{"formula": "Li7NbO6", "sg": "Pnnm", "case": "(103) surface", "xc": "ML-RPBE", "adsorption energy of Cl by RPBE [eV]": -0.3}
{"formula": "Cd2As2O7", "sg": "C2/c", "case": "(110) surface", "xc": "ML-r²SCAN", "adsorption energy of H by r2SCAN [eV]": 0.5}
{"formula": "CuAgGe", "sg": "Pnma", "case": "(120) surface", "xc": "ML-RPBE", "adsorption energy of H by RPBE [eV]": 0.2}
{"formula": "TiTa3Si4", "sg": "Pm-3m", "case": "(100) surface", "xc": "ML-r²SCAN", "adsorption energy of H by r2SCAN [eV]": -0.1}
{"formula": "MnRh2O4·2H2O", "sg": "C2/c", "case": "(100) surface", "xc": "an ML model of the study of adsorption in HSE06+D4 (starting from r2SCAN's structures)", "adsorption energy of H by HSE06+D4 [eV]": -0.2}
{"formula": "Mg3 Pt1", "sg": "P63/mmc", "case": "(0001) surface", "xc": "ML-RPBE", "adsorption energy of OH by RPBE [eV]": -1.4}
{"formula": "Mo3 Nb3 Sc5 Ti5", "sg": "P-43m", "case": "(311) surface", "xc": "ML-RPBE", "adsorption energy of H by RPBE [eV]": -1.0}
{"formula": "Co1 Ge2 Pr1", "sg": "Cmcm", "case": "(131) surface", "xc": "ML-RPBE", "adsorption energy of C by RPBE [eV]": 2.8}
{"formula": "As3 In4 P1", "sg": "P-43m", "case": "(110) surface", "xc": "ML-BEEF-vdW, on RPBE's structures", "adsorption energy of H by BEEF-vdW [eV]": 0.4}
{"formula": "Ge1 Ni4 V1", "sg": "C2/m", "case": "(100) surface", "xc": "ML-r²SCAN", "adsorption energy of H by r2SCAN [eV]": -0.9}
{"formula": "V3Bi", "sg": "Pm-3n", "case": "(110) surface", "xc": "an ML model of the study of adsorption in HSE06 (starting from r2SCAN's structures)", "adsorption energy of H by HSE06 [eV]": -1.2}
{"formula": "Ta3 U1", "sg": "Fm-3m", "case": "(111) surface", "xc": "an ML model of the study of adsorption in HSE06+D4 (starting from r2SCAN's structures)", "adsorption energy of H by HSE06+D4 [eV]": -1.1}
{"formula": "Au1 In41 Na1 Ni18", "sg": "Pmn21", "case": "(010) surface", "xc": "ML-RPBE", "adsorption energy of O by RPBE [eV]": 0.5}
{"formula": "Cu2 Ge1 S4 Zn1", "sg": "I-42m", "case": "(001) surface", "xc": "an ML model of the study of adsorption in HSE06 (starting from r2SCAN's structures)", "adsorption energy of CO by HSE06 [eV]": -0.5}
{"formula": "Nb7 Ni3 O20", "sg": "Cm", "case": "(101) surface", "xc": "ML-RPBE", "adsorption energy of COOH by RPBE [eV]": -0.7}
{"formula": "Co1 Re3", "sg": "P63/mmc", "case": "(10-12) surface", "xc": "ML-r²SCAN", "adsorption energy of NH3 by r2SCAN [eV]": -1.2}
{"formula": "B2 Ba1 C4", "sg": "Ama2", "case": "(100) surface", "xc": "an ML model of the study of adsorption in HSE06+D4 (starting from r2SCAN's structures)", "adsorption energy of N by HSE06+D4 [eV]": 0.6}
{"formula": "Ge5 Si5 Ti4 Zr6", "sg": "Amm2", "case": "(001) surface", "xc": "an ML model of the study of adsorption in HSE06+D4 (starting from r2SCAN's structures)", "adsorption energy of CH3 by HSE06+D4 [eV]": 0.4}
{"formula": "Be2 Hf1", "sg": "P6/mmm", "case": "(21-30) surface", "xc": "ML-RPBE", "adsorption energy of H by RPBE [eV]": -0.9}
{"formula": "MgVIn6Co2Pt6", "sg": "P-62m", "case": "(0001) surface", "xc": "an ML model of the study of adsorption in HSE06+D4 (starting from r2SCAN's structures)", "adsorption energy of CO by HSE06+D4 [eV]": -1.6}
{"formula": "CrB-type NiB", "case": "(010) surface", "xc": "ML-RPBE", "adsorption energy of H by RPBE [eV]": -0.1}
{"formula": "Ta6Zr5", "sg": "C2/m", "case": "(131) surface", "xc": "ML-r²SCAN", "adsorption energy of H by r2SCAN [eV]": -1.2}
{"formula": "Ga3 Ni2 Ru1 Zr3", "sg": "P-62m", "case": "(10-10) surface", "xc": "ML-RPBE", "adsorption energy of O by RPBE [eV]": -2.0}
{"formula": "As1 Pt1 S2 Y4", "sg": "P2/m", "case": "(100) surface", "xc": "ML-RPBE", "adsorption energy of H by RPBE [eV]": -0.6}
{"formula": "Ga2 S1 Te2", "sg": "Cc", "case": "(010) surface", "xc": "ML-RPBE", "adsorption energy of N by RPBE [eV]": 1.7}
{"formula": "beta-Co", "case": "(111) surface", "xc": "an ML model of the study of adsorption in HSE06 (starting from r2SCAN's structures)", "adsorption energy of CO by HSE06 [eV]": -1.6}
{"formula": "Bi1 Pd2", "sg": "C2/m", "case": "(20-1) surface", "xc": "an ML model of the study of adsorption in HSE06+D4 (starting from r2SCAN's structures)", "adsorption energy of S by HSE06+D4 [eV]": -0.8}
{"formula": "Ba6 Mo5 O24 Sb1", "sg": "P-1", "case": "(001) surface", "xc": "ML-RPBE", "adsorption energy of H by RPBE [eV]": -1.8}
{"formula": "FeF2Be", "sg": "P4/mmm", "case": "(001) surface", "xc": "ML-RPBE", "adsorption energy of CO by RPBE [eV]": -0.6}
{"formula": "Ca1 Ge1 Zn1", "sg": "Pnma", "case": "(101) surface", "xc": "an ML model of the study of adsorption in HSE06 (starting from r2SCAN's structures)", "adsorption energy of H by HSE06 [eV]": -0.5}
{"formula": "LaZn9In2", "sg": "R-3m", "case": "(10-17) surface", "xc": "ML-r²SCAN", "adsorption energy of S by r2SCAN [eV]": -1.8}
{"formula": "Al2 La3 Li1 Si4", "sg": "Amm2", "case": "(001) surface", "xc": "ML-r²SCAN", "adsorption energy of H by r2SCAN [eV]": -0.3}